Surrogate-model predictions for materials that may not exist (not calculations)

Compound  Space group  Functional  Remark  Result
Ga1 Sc1 Se1 Te2  Pnma  ML-r²SCAN+rVV10  -  G-modulus 18.0 GPa
crystalline tungsten carbide–a-HfSiO4 interface  -  ML-DFT-r2SCAN  a learned potential made the glass; this method failed a lab check  gate electrode EWF 4.52 eV